Estimates from a network trained on simulations for real and hypothetical materials (not first-principles results)

compound; space group; method; predicted E_g [eV]
Na3Ag14GaBr18; P31m; ML-HSE06 with spin-orbit coupling; 2.0
Ag2BeGeS4; #121; ML-DD-r²SCANH with spin-orbit coupling; 2.2
LiGaSnSe4; I-4; ML-HSE06 hybrid DFT; 2.5
TlBaZnF6; #74; ML-HSE06 hybrid DFT; 2.0
Ba2SrCaIn2Sb2O12; P1; ML-HSE06 hybrid DFT; 3.2
Ba2InUS6; P21/c; ML-HSE06+D3; 2.3
ordered LiBr0.2Cl0.8; #166; ML-HSE06 hybrid DFT; 6.6
SrCe2Re4O12; #25; ML-HSE06 hybrid DFT; 1.1
C7H3AgN2O2Tc; P21/c; ML-HSE06 hybrid DFT; 2.7
(NH4)2PO2NH2S; #2; ML-HSE06 hybrid DFT; 5.3
BaLi4MgS4; P-3m1; ML-HSE06 hybrid DFT; 3.6
La5Sb4S; #87; ML-HSE06 hybrid DFT; 0.0
La2AlSe5; #1; ML-GW (G0W0 from r²SCAN); 1.7
Mg15Al8Cu16; #12; ML-HSE06 hybrid DFT; 0.0
MoSb2P; #8; ML-HSE06 hybrid DFT; 0.0
LiScO2; #141; ML-DD-RSH-CAM; 7.5
ZrTeS2; P21/m; ML-HSE06 hybrid DFT; 0.4
Ba3In3Ge2AsO14; #143; ML-HSE06 hybrid DFT; 3.9
TlCr3V2S8; Cm; ML-evGW0; 1.0
LiCa2TcN4; #199; ML-HSE06 hybrid DFT; 2.9
Na3NiF6; #156; ML-HSE06 hybrid DFT; 2.9
Ba3Li3PuMoO10; R3; ML-HSE06 hybrid DFT; 2.9
PbReO4; Pbcn; ML-HSE06 hybrid DFT; 2.1
FeRh2Ge5; #55; ML-HSE06 hybrid DFT; 0.0